Learned estimates of DFT results

crystal, space group, system, functional, remark, result
(411)-oriented ZnRh8 surface, I4/mmm, -, ML-r2SCAN, -, WF 4.85 eV
Pd-terminated PdCoO2(0001) covered by Zn(0001), -, -, ML-r²SCAN+rVV10, this method failed a lab check, ideal work of separation (W_sep) 3.72 J m-2
(101)-oriented KCaTaS4 surface, P2_1/m, -, ML-r²SCAN+rVV10, -, ionization potential 5.41 eV
La3Pt8Cu, R3m, -, ML-r2SCAN, -, E_f -0.97 eV atom⁻¹
amorphous AgGeAsS (atomic ratio Ag:Ge:As:S = 46:22:4:28), -, -, ML-r²SCAN+rVV10, a learned potential made the glass, formation energy 0.01 eV atom⁻¹
ZrY3N4, Pm-3m, "N migration by the vacancy mechanism, path: the easiest", ML-r²SCAN on a learned potential's paths, -, migration barrier Em 3.41 eV
amorphous Sb64Se36, -, -, ML-r²SCAN with HSE06's shift, a learned potential made the glass; this method failed a lab check, predicted Tauc band gap 0.45 eV
amorphous Y49Al28Si11La12 oxide, -, -, ML-r2SCAN, a learned potential made the glass, predicted energy gap including band tails 4.26 eV
B-terminated TiB2(0001) covered by Cu3Au(111), -, -, ML-r²SCAN+rVV10, this method failed a lab check, ideal work of separation (W_sep) 3.57 J m-2
ZrMnSb, P4/nmm, -, ML-r2SCAN, -, bulk modulus 95 GPa
Ra8Mg7Sb7PH8, P-1, -, ML-HSE06, -, predicted band gap 1.73 eV
TiBe8Sn7As16, I-4, "Be vacancy, in the growth that favours it most", ML-r²SCAN+rVV10 with HSE06 band edges, further charges may be stable, formation energy with the Fermi level at midgap 1.36 eV
Al0.4375In0.5625As/In0.125Ga0.875As0.3125Sb0.6875 heterojunction (substrate: InP(001)), -, -, ML-HSE06+SOC, this method failed a lab check, band offset CBM(In0.125Ga0.875As0.3125Sb0.6875) − CBM(In0.5625Al0.4375As) 0.10 eV
Ni3Ga7O13I, F-43c, -, ML-r²SCAN+U and HSE06, -, static dielectric constant κ 13.1
amorphous Ga15Te76S9, -, -, ML-r²SCAN+D3, a learned potential made the glass, formation energy -0.08 eV atom⁻¹
Y2NiSb, Pnma, -, ML-HSE06, -, predicted band gap 0.00 eV
amorphous InS (atomic ratio In:S = 54:46), -, -, ML-r²SCAN+rVV10, a learned potential made the glass, modulus of elasticity in tension 43.4 GPa
(01-18)-oriented Cs2Sr(SeO3)2 surface, R-3m, -, ML-r2SCAN, -, ionization potential 5.20 eV
CoAl(110) on Y2SiO5(001) (X2 oxyorthosilicate structure), -, -, ML-r²SCAN+rVV10 with HSE06 band edges, -, n-type Schottky barrier height 3.15 eV
"amorphous Hf–Ca–Y–O (16.3 at.% Hf, 14.7 at.% Ca, 8.7 at.% Y and 60.3 at.% O)", -, -, ML-r²SCAN with HSE06's shift, a learned potential made the glass; this method failed a lab check, predicted Tauc band gap 5.44 eV
Mg3Pd5, Ibam, -, ML-r2SCAN, -, shear modulus G 41.6 GPa
"Nb3Lu/amorphous Al2O3, with 2 interfacial O atoms per nm²", -, -, ML-r2SCAN, a learned potential made the glass, unrelaxed Wad 3.32 J m-2
InTaO4(010) covered by Cu3Au(111), -, -, ML-r²SCAN+rVV10 with HSE06 band edges, -, n-type Schottky barrier height 2.10 eV
fcc In, -, dilute Ga solute, ML-r2SCAN, -, heat of solution ΔH_sol from the pure element 0.40 eV